Rough figures, taken from calculations and perturbed at random

{"compound": "theta-Al2O3", "system": "missing O atom paired with a substitutional Si impurity at the Al site", "method": "approximate HSE", "donor level (+/0) below Ec [eV]": 0.68}
{"compound": "CuAu-type In0.5Ga0.5As", "system": "missing In atom paired with a substitutional Sn impurity at the In site, alloy in an ordered configuration", "method": "approximate HSE", "remark": "Sn_In–v_In can rearrange into a lower defect", "double acceptor level (-/2-) below Ec [eV]": -0.31}
{"compound": "ordered Hf0.5Zr0.5O2", "space_group": "#7", "system": "missing O atom paired with a substitutional F impurity at the O site, alloy in an ordered configuration", "method": "approximate HSE", "triple donor level (3+/2+) below Ec [eV]": 1.88}
{"compound": "diamond cubic Si", "system": "substitutional Zn impurity", "method": "approximate HSE", "double acceptor level (-/2-) below Ec [eV]": 0.29}
{"compound": "monoclinic HfO2", "space_group": "P21/c", "system": "interstitial H next to interstitial H", "method": "approximate HSE", "transition level (0/2-) below Ec [eV]": 1.15}
{"compound": "MgO", "space_group": "#225", "system": "substitutional N impurity at the O site paired with a substitutional Al impurity at the Mg site", "method": "approximate HSE", "donor level (+/0) below Ec [eV]": 4.4}
{"compound": "InGaZnO4", "space_group": "#10", "system": "missing Ga atom paired with a substitutional Mg impurity at the Zn site, alloy in an ordered configuration", "method": "approximate HSE", "remark": "the host may rearrange around Mg_Zn–v_Ga(0)", "transition level (0/3-) below Ec [eV]": 1.55}
{"compound": "sphalerite ZnTe", "system": "missing Te atom paired with a substitutional Cl impurity at the Te site", "method": "approximate HSE", "remark": "the host may rearrange around Cl_Te–v_Te(+1); the host may rearrange around Cl_Te–v_Te(-1)", "transition level (+/-) below Ec [eV]": 0.71}
{"compound": "beta-Si3N4", "space_group": "P63/m", "system": "Si on N's site next to Ti on Si's site", "method": "approximate HSE", "double donor level (2+/+) below Ec [eV]": 4.09}
{"compound": "monoclinic ZrO2", "system": "substitutional Mg impurity at the Zr site paired with a substitutional Cl impurity at the O site", "method": "approximate HSE", "remark": "the host may rearrange around Cl_O–Mg_Zr(+1)", "transition level (3+/+) below Ec [eV]": 4.39}
{"compound": "wurtzite ZnO", "space_group": "#186", "system": "substitutional N impurity at the O site paired with a substitutional Mg impurity at the Zn site", "method": "approximate HSE", "acceptor level (0/-) below Ec [eV]": 1.11}
{"compound": "cubic Y2O3", "space_group": "#206", "system": "substitutional Al impurity at the Y site", "method": "approximate HSE", "acceptor level (0/-) below Ec [eV]": 0.21}
{"compound": "zircon-type ZrSiO4", "system": "substitutional P impurity at the Si site paired with a substitutional N impurity at the O site", "method": "approximate HSE", "remark": "N_O–P_Si(+5) may not be converged; the host may rearrange around N_O–P_Si(+3); the host may rearrange around N_O–P_Si(+5)", "transition level (5+/3+) below Ec [eV]": 6}
{"compound": "wurtzite GaN", "space_group": "#186", "system": "substitutional Mn impurity at the Ga site paired with a substitutional Be impurity at the Ga site", "method": "approximate HSE", "double acceptor level (-/2-) below Ec [eV]": 0.99}